Neural-network predictions for known or invented materials

MgHf3Au4 in I4/mmm / ML-DFT-r2SCAN / resistivity times mean free path 11.9 ×10⁻¹⁶ Ω m²